Estimates for ideal, clean interfaces

With ML-predicted r²SCAN+rVV10, we obtain for a film of Ni3Ge (100) [Pm-3m] on boron arsenate (100) [I-4] (remark: this method failed a lab check: work of separation) a separation work of 0.81 J m-2. With ML-predicted r²SCAN+rVV10, we obtain for a film of SRO (100) [Pnma] on NbGa3 (001) [I4/mmm] a separation work of 2.49 J m-2. Calculations on a film of strontium oxide (100) [Fm-3m] on yttrium chromite (100) [Pnma] with ML-predicted r²SCAN+rVV10 yield a separation work of 1.07 J m-2. Calculations on a film of VIr3 (110) [Pm-3m] on niobium gallium carbide (10-10) [P6_3/mmc] with ML-predicted r²SCAN+rVV10 yield a separation work of 3.26 J m-2. Calculations on I4/mmm VNi3(001) on I4/mmm NbPd3(001) with ML-predicted r²SCAN+rVV10 yield a separation work of 5.08 J m-2. Calculations on a film of ScRh3 (100) [Pm-3m] on BST50 (110) [I4mm] [perovskite (100)] with ML-predicted r²SCAN+rVV10 (remark: this method failed a lab check: work of separation) yield a separation work of 2.81 J m-2. Calculations on a film of pentaniobium trisilicide (110) [I4/mcm] on germanium dioxide (10-11) [P3_121] with ML-predicted r²SCAN+rVV10 (remark: this method failed a lab check: work of separation) yield a separation work of 3.45 J m-2. Calculations on a film of niobium diboride (10-11) [P6/mmm] on BaMg2P2 (0001) [P-3m1] with ML-predicted r²SCAN+rVV10 (remark: this method failed a lab check: work of separation) yield a separation work of 1.31 J m-2.